# Machine-learning estimates for possibly hypothetical materials (not simulated directly)

Task: estimate the ML-r2SCAN+rVV10 result for In2Ba5As6 in No. 55.
Answer: incompressibility 42 GPa

Task: estimate the ML-DFT (r2SCAN) result for Ti2O2V in No. 71.
Answer: incompressibility 193 GPa

Q: What does ML-r2SCAN+rVV10 give for NiSiS3 in No. 12?
A: The incompressibility is 29 GPa.

Q: What does ML-DFT (r2SCAN) give for BiMg2KO8 in No. 62?
A: The incompressibility is 70 GPa.

Task: estimate the ML-r2SCAN+rVV10 result for LuNb4Se8 in P63/mmc.
Answer: incompressibility 71 GPa

Task: estimate the ML-DFT (r2SCAN) result for Hg2CuY6Li in No. 46.
Answer: incompressibility 53 GPa

Task: estimate the ML-DFT (r2SCAN) result for ZnAuNiTi in No. 216.
Answer: incompressibility 165 GPa

Q: What does ML-DFT (r2SCAN) give for PtPd10Ni5Cu in No. 164?
A: The incompressibility is 187 GPa.

Q: What does ML-DFT (LDA) give for Ti11BaS2O in No. 140?
A: The incompressibility is 113 GPa.

Task: estimate the ML-DFT (r2SCAN) result for Nb2WB2 in No. 65.
Answer: incompressibility 281 GPa

Task: estimate the ML-DFT (r2SCAN) result for MnCoPdAl in P4/mbm.
Answer: incompressibility 166 GPa

Q: What does ML-DFT (r2SCAN) give for Ga4Ag2Y3 in No. 12?
A: The incompressibility is 81 GPa.

Q: What does ML-DFT (r2SCAN) give for FePdPt4 in Pmmm?
A: The incompressibility is 236 GPa.

Task: estimate the ML-DFT (r2SCAN) result for ZnLi2GeTe4 in No. 82.
Answer: incompressibility 29 GPa

Q: What does ML-r2SCAN+D4 give for V8PuN7F5 in No. 74?
A: The incompressibility is 174 GPa.

Q: What does ML-r2SCAN+rVV10 give for Sn13Ga26In30Tl9 in No. 164?
A: The incompressibility is 47 GPa.